Surrogate-model predictions

Q: What does ML-estimated r²SCAN+rVV10 give for tetragonal CuInSe<sub>2</sub> (110) with a cubic Ir (111) overlayer (remark: this method failed a lab check: work of separation)?
A: The work of separation is 1.95 J/m².

Task: estimate the ML-estimated r²SCAN+rVV10 result for rhombohedral GaF<sub>3</sub> (01-12) with a trigonal Cs<sub>2</sub>PtC<sub>2</sub> (11-20) overlayer.
Answer: work of separation 0.88 J/m²

Q: What does ML-estimated r²SCAN+rVV10 give for P4/nmm ZrSiSe(001) on P-1 HfZrO4(001) [baddeleyite (001)] (remark: this method failed a lab check: work of separation)?
A: The work of separation is 1.29 J/m².

Q: What does ML-estimated r²SCAN+rVV10 give for L12 CuAu<sub>3</sub> (111) with a tetragonal TiSb<sub>2</sub> (112) overlayer?
A: The work of separation is 1.95 J/m².

Q: What does ML-estimated r²SCAN+rVV10 give for hexagonal Cd (10-11) with a NaCl-type ThGe (100) overlayer?
A: The work of separation is 1.53 J/m².

Task: estimate the ML-estimated r²SCAN+rVV10 result for cubic DyH<sub>2</sub> (111) with an orthorhombic PdGe (111) overlayer.
Answer: work of separation 2.13 J/m²

Q: What does ML-estimated r²SCAN+rVV10 give for antifluorite Ir<sub>2</sub>P (110) with a CsCl-type TbZn (100) overlayer?
A: The work of separation is 4.19 J/m².

Q: What does ML-estimated r²SCAN+rVV10 give for tetragonal PbTiO<sub>3</sub> (100) with a cubic HfRu (111) overlayer (remark: this method failed a lab check: work of separation)?
A: The work of separation is 2.67 J/m².

Q: What does ML-estimated r²SCAN+rVV10 give for P21/m MoTe2(001) on Pmn21 Cu2ZnSiS4(010) (remark: this method failed a lab check: work of separation)?
A: The work of separation is 0.44 J/m².

Task: estimate the ML-estimated r²SCAN+rVV10 result for tetragonal Sn (100) with a cubic HfRu (110) overlayer.
Answer: work of separation 2.59 J/m²

Task: estimate the ML-estimated r²SCAN+rVV10 result for Fddd TiSi2(111) on Im-3m W(110).
Answer: work of separation 4.1 J/m²

Q: What does ML-estimated r²SCAN+rVV10 give for Os (0001) on a MgO (110) substrate (remark: this method failed a lab check: a work of adhesion's change between two substrates)?
A: The work of separation is 2.36 J/m².

Q: What does ML-estimated r²SCAN+rVV10 give for cubic GaAs (111)B with an orthorhombic CaAg (010) overlayer (remark: this method failed a lab check: work of separation)?
A: The work of separation is 1.69 J/m².

Q: What does ML-estimated r²SCAN+rVV10 give for pyrochlore Gd<sub>2</sub>Sn<sub>2</sub>O<sub>7</sub> (110) with a cubic HfW<sub>2</sub> (110) overlayer (remark: this method failed a lab check: work of separation)?
A: The work of separation is 2.7 J/m².

Task: estimate the ML-estimated r²SCAN+rVV10 result for monoclinic LaTaO<sub>4</sub> (001) with a tetragonal Ta<sub>3</sub>B<sub>2</sub> (110) overlayer (remark: this method failed a lab check: work of separation).
Answer: work of separation 1.99 J/m²

Q: What does ML-estimated r²SCAN+rVV10 give for hexagonal Be (0001) with a tetragonal Hf<sub>5</sub>Te<sub>4</sub> (110) overlayer?
A: The work of separation is 1.23 J/m².

Task: estimate the ML-estimated r²SCAN+rVV10 result for Ba (110) on a tetragonal zirconia-structured HfO<sub>2</sub> (101) substrate (remark: this method failed a lab check: a work of adhesion's change between two substrates).
Answer: work of separation 1.01 J/m²

Task: estimate the ML-estimated r²SCAN+rVV10 result for Pb (111) on a CaCO<sub>3</sub> (10−14) substrate (remark: this method failed a lab check: a work of adhesion's change between two substrates).
Answer: work of separation 0.35 J/m²

Task: estimate the ML-estimated r²SCAN+rVV10 result for P63/mmc Pt2Si3(0001) on Pm-3m ZrRu(100).
Answer: work of separation 4.94 J/m²

Task: estimate the ML-estimated r²SCAN+rVV10 result for I41md TaP(001) on Pm-3m TiRe(110).
Answer: work of separation 5.25 J/m²

Q: What does ML-estimated r²SCAN+rVV10 give for monoclinic Nb<sub>6</sub>C<sub>5</sub> (11-1) with a hexagonal Be (0001) overlayer?
A: The work of separation is 3.29 J/m².

Q: What does ML-estimated r²SCAN+rVV10 give for trigonal Ni<sub>2</sub>In<sub>3</sub> (01-11) with an A15 Cr<sub>3</sub>Si (100) overlayer?
A: The work of separation is 2.93 J/m².

Task: estimate the ML-estimated r²SCAN+rVV10 result for cubic MgSe (100) with a tetragonal MgAs<sub>4</sub> (100) overlayer.
Answer: work of separation 0.3 J/m²

Q: What does ML-estimated r²SCAN+rVV10 give for Ca (111) on a MgF<sub>2</sub> (100) substrate (remark: this method failed a lab check: a work of adhesion's change between two substrates)?
A: The work of separation is 0.49 J/m².

Task: estimate the ML-estimated r²SCAN+rVV10 result for tetragonal TiSb<sub>2</sub> (110) with a tetragonal Nb<sub>5</sub>Se<sub>4</sub> (110) overlayer.
Answer: work of separation 1.06 J/m²

Task: estimate the ML-estimated r²SCAN+rVV10 result for cubic YH<sub>2</sub> (110) with an orthorhombic NbB (001) overlayer.
Answer: work of separation 2.25 J/m²

Q: What does ML-estimated r²SCAN+rVV10 give for D03 Fe<sub>3</sub>Si (100) with a tetragonal Ta<sub>2</sub>Ni (211) overlayer?
A: The work of separation is 5.31 J/m².

Task: estimate the ML-estimated r²SCAN+rVV10 result for Fm-3m HfB12(100) on I4/mmm TiAl3(112).
Answer: work of separation 3.94 J/m²

Q: What does ML-estimated r²SCAN+rVV10 give for cubic RhSi (111) with a hexagonal Hf (10-11) overlayer?
A: The work of separation is 4.9 J/m².

Task: estimate the ML-estimated r²SCAN+rVV10 result for I4/mmm WSi2(001) on Pnnm CaBr2(110) (remark: this method failed a lab check: work of separation).
Answer: work of separation 0.35 J/m²

Task: estimate the ML-estimated r²SCAN+rVV10 result for CrB-type NiB (010) with an orthorhombic NiSi (111) overlayer.
Answer: work of separation 3.31 J/m²

Task: estimate the ML-estimated r²SCAN+rVV10 result for tetragonal ZrO<sub>2</sub> (101) with a 1T-PtTe<sub>2</sub> (0001) overlayer (remark: this method failed a lab check: work of separation).
Answer: work of separation 0.39 J/m²